# Neural-network predictions for real and hypothetical materials

[ML-DFT-r2SCAN] Mg5Zn4Ga4 (I4/m, No. 87): heat of formation = -0.08 eV atom⁻¹